Compound; Space group; Theory; Estimated energy band gap [eV]
TiV2As3; Pmc21; ML-HSE06 hybrid DFT; 0.00
Bi1 Na1 Se2; C2/m; ML-HSE06 hybrid DFT; 1.43